Estimates, from a fitted model

Columns: ML-estimated static permittivity; ML-estimated Debye temperature Θ_D [K]; ML-estimated high-frequency dielectric constant; ML-estimated formation enthalpy per atom [eV per atom]
SrTa2Sc2O9 | 29.1 454 4.31 -3.5
WP2PbO8 [C2/c] | 14.5 335 3.56 -2.2
Sc6MoS12 | 22.2 358 7.9 -1.8
vanadium dioxyfluoride | 23.3 393 4.65 -2.5
MnMgF6 | 5.5 464 2.39 -3.0
Sr6SiNi2Ru4O18 | 18.3 394 6.2 -2.3
Ca5Nb0.95Ir0.05Ta3O15 | 34.7 467 4.22 -3.3
CdBrF | 9.9 198 3.38 -1.7
Rb3Ba2Cu2I2Cl9 | 7.2 163 3.11 -1.9
Be3Si2S7 | 7.6 480 5.1 -1.0
Cu0.2Sr0.8TiO3 | 107 516 4.93 -3.2
ZnN2O6 | 5.3 280 2.63 -0.63
TbMnTaO6 | 22.8 447 5.1 -3.0
SrTi2PbS6 | 65 271 9.7 -1.5
Mg0.9Ni0.1F2 | 5.2 620 1.84 -3.7
Sm2SrO4 | 20.6 385 4.05 -3.6
Bi6W8O33 | 35.9 301 5.5 -1.9
ZnBi2O4 [P4/ncc] | 22.5 244 5.2 -1.4
Mn3ReTe2O12 | 14.8 413 4.28 -1.7
PbHf0.6Ti0.4O3 | 277 295 5.7 -2.6
FeSb2Se4 [Fd-3m] | 32.2 176 13.2 -0.30
Rb3SmCrF9 | 6.8 295 2.11 -3.4
Ba3Cd2Br2O4 | 16.2 230 4.01 -2.3
Tm2MoO4(VO3)2 | 16.9 432 4.73 -2.9
CoHfO3 | 17.8 447 4.34 -2.8
Eu2AgTaO6 [P21/c] | 25.1 328 4.93 -2.9
TiNbAlO6 | 25.6 705 4.90 -3.2
ScCu2TaO6 | 20.9 435 4.64 -2.4
Na2WS4 | 7.8 192 4.39 -0.9
Al0.91In0.09N | 9.7 832 4.32 -1.5
Si2P2O [Cmc21] | 9.1 451 6.2 -1.0
Ba1.98Sr0.02La0.036NbInO6.054 | 30.2 449 4.52 -3.0